# Properties predicted by machine learning for materials that may not exist (not calculations)

Q: What does ML-DFT-r2SCAN give for trigonal YGaIrO6 [P-31c, trigonal] (T/K = 300)?
A: The phonon frequency below which 50% of the heat is carried is 63.0 cm^-1.

Q: What does ML-r2SCAN+U give for tetragonal ScZrAlO6 [P4_2nm, tetragonal] (T/K = 300)?
A: The phonon frequency below which 50% of the heat is carried is 86.4 cm^-1.

Q: What does ML-DFT-r2SCAN give for monoclinic BaSrMgSi2Te7 [P2_1, monoclinic] (T/K = 300)?
A: The phonon frequency below which 50% of the heat is carried is 21.7 cm^-1.

Q: What does ML-DFT-r2SCAN give for rhombohedral Mn2SbCr3Se8 [R-3m, rhombohedral] (T/K = 300)?
A: The phonon frequency below which 50% of the heat is carried is 37.9 cm^-1.

Task: estimate the ML-DFT-r2SCAN result for orthorhombic MgTe2O5 [Pbcn, orthorhombic] (T/K = 300).
Answer: phonon frequency below which 50% of the heat is carried 44.7 cm^-1

Q: What does ML-r2SCAN+rVV10 give for triclinic Li8Mg4ZnHg3P6N2 [P-1, triclinic] (T/K = 300)?
A: The phonon frequency below which 50% of the heat is carried is 38.1 cm^-1.

Q: What does ML-DFT-r2SCAN give for monoclinic ThMo2O8 [C2/c, monoclinic] (T/K = 300)?
A: The phonon frequency below which 50% of the heat is carried is 47.4 cm^-1.

Task: estimate the ML-r2SCAN+rVV10 result for orthorhombic BaCaHgSb2 [Cmc2_1, orthorhombic] (T/K = 300).
Answer: phonon frequency below which 50% of the heat is carried 26.6 cm^-1

Q: What does ML-DFT-r2SCAN give for orthorhombic Ag8As7IrS2O14 [P2_12_12_1, orthorhombic] (T/K = 300)?
A: The phonon frequency below which 50% of the heat is carried is 26.0 cm^-1.

Task: estimate the ML-DFT-r2SCAN result for monoclinic Ho2RuO4 [C2/m, monoclinic] (T/K = 300).
Answer: phonon frequency below which 50% of the heat is carried 61.3 cm^-1

Q: What does ML-r2SCAN+U give for Ba4CuUO8 [C2/m] (at 300 K)?
A: The phonon frequency below which 50% of the heat is carried is 45.7 cm^-1.

Q: What does ML-DFT-r2SCAN give for YCl3·6H2O [P2/c] (at 300 K)?
A: The phonon frequency below which 50% of the heat is carried is 43.4 cm^-1.

Task: estimate the ML-DFT-r2SCAN result for Y3MgAlS7 [P63] (at 300 K).
Answer: phonon frequency below which 50% of the heat is carried 45.1 cm^-1

Q: What does ML-DFT-r2SCAN give for ZnTiInS4 [Imma] (at 300 K)?
A: The phonon frequency below which 50% of the heat is carried is 39.4 cm^-1.

Task: estimate the ML-r2SCAN+U result for monoclinic Li3V4Cu9O16 [C2/c, monoclinic] (T/K = 300).
Answer: phonon frequency below which 50% of the heat is carried 44.4 cm^-1

Task: estimate the ML-DFT-r2SCAN result for tetragonal Fr5CuPoO2 [P4/mmm, tetragonal] (T/K = 300).
Answer: phonon frequency below which 50% of the heat is carried 23.9 cm^-1

Task: estimate the ML-r2SCAN+rVV10 result for orthorhombic CsRbSmYS4 [Pmma, orthorhombic] (T/K = 300).
Answer: phonon frequency below which 50% of the heat is carried 47.8 cm^-1

Q: What does ML-DFT-r2SCAN give for orthorhombic In2GeSe3 [Cmc2_1, orthorhombic] (T/K = 300)?
A: The phonon frequency below which 50% of the heat is carried is 26.6 cm^-1.

Task: estimate the ML-DFT-r2SCAN result for Nd5Se2S3F5 [P-1] (at 300 K).
Answer: phonon frequency below which 50% of the heat is carried 45.1 cm^-1

Task: estimate the ML-DFT-r2SCAN result for TiSnSe3 [Pnma] (at 300 K).
Answer: phonon frequency below which 50% of the heat is carried 36.1 cm^-1

Q: What does ML-DFT-r2SCAN give for orthorhombic Li6TaFeHg2O8 [Amm2, orthorhombic] (T/K = 300)?
A: The phonon frequency below which 50% of the heat is carried is 52.2 cm^-1.

Task: estimate the ML-DFT-r2SCAN result for Mg16Sn8Ge8P31N [P1] (at 300 K).
Answer: phonon frequency below which 50% of the heat is carried 43.1 cm^-1

Q: What does ML-DFT-r2SCAN give for triclinic MgSi2B2O8 [P-1, triclinic] (T/K = 300)?
A: The phonon frequency below which 50% of the heat is carried is 115 cm^-1.

Task: estimate the ML-DFT-r2SCAN result for rhombohedral Y2SrGeO6 [R-3, rhombohedral] (T/K = 300).
Answer: phonon frequency below which 50% of the heat is carried 65.4 cm^-1

Q: What does ML-DFT-r2SCAN give for orthorhombic Sc2GeTeO8 [Cmmm, orthorhombic] (T/K = 300)?
A: The phonon frequency below which 50% of the heat is carried is 101 cm^-1.

Task: estimate the ML-DFT-r2SCAN result for rhombohedral Zn2GaCr3Se8 [R-3m, rhombohedral] (T/K = 300).
Answer: phonon frequency below which 50% of the heat is carried 41.5 cm^-1

Task: estimate the ML-DFT-r2SCAN result for Rb2Pd(ClO3)6 [R-3] (at 300 K).
Answer: phonon frequency below which 50% of the heat is carried 31.9 cm^-1

Task: estimate the ML-DFT-r2SCAN result for monoclinic BiCuHfS4 [P2_1/c, monoclinic] (T/K = 300).
Answer: phonon frequency below which 50% of the heat is carried 28.1 cm^-1

Task: estimate the ML-DFT-r2SCAN result for monoclinic BaEr2Zn5CdO10 [Cm, monoclinic] (T/K = 300).
Answer: phonon frequency below which 50% of the heat is carried 48.9 cm^-1

Task: estimate the ML-DFT-r2SCAN result for triclinic La2ScF9 [P1, triclinic] (T/K = 300).
Answer: phonon frequency below which 50% of the heat is carried 45.3 cm^-1

Q: What does ML-DFT-r2SCAN give for triclinic Nd24C2O35 [P-1, triclinic] (T/K = 300)?
A: The phonon frequency below which 50% of the heat is carried is 41.6 cm^-1.

Q: What does ML-DFT-r2SCAN give for Bi2S3O9 [P63/m] (at 300 K)?
A: The phonon frequency below which 50% of the heat is carried is 29.5 cm^-1.